Estimates, from a fitted model

Columns: ML-estimated energy of formation [eV atom⁻¹]; ML-estimated Young's modulus [GPa]; ML-estimated melting point T_m [kelvins]; ML-estimated Debye temperature [K]; ML-estimated volume per atom [Å³]
Li<sub>2</sub>Al -0.13 49 808 466 17.11
CsH<sub>2</sub>ClO -1.50 16 532 165 20.2
Sr<sub>2</sub>Mn<sub>2</sub>Nb<sub>2</sub>Ge<sub>4</sub>O<sub>17</sub> -2.48 100 1540 396 13.59
In2Hg -0.06 23 370 107 24.9
Rb<sub>2</sub>NaLuCl<sub>6</sub> -2.44 29 1065 197 29.1
ZrTi<sub>2</sub> -0.04 100 1720 305 19.58
P<sub>2</sub>WO<sub>8</sub> -2.30 90 1135 404 13.05
YAg<sub>3</sub> -0.23 74 1201 217 20.0